Surrogate-model predictions

1. Pm-3n Nb3Pt(111) on P63/mmc Os(0001): ML-predicted r²SCAN+rVV10 W_sep 5.16 J m⁻²
2. Rh(111)/V-terminated SrVO₃(001): ML-predicted r²SCAN+rVV10 (remark: this method has passed no lab check, and failed one on pairs that react) W_sep 1.85 J m⁻²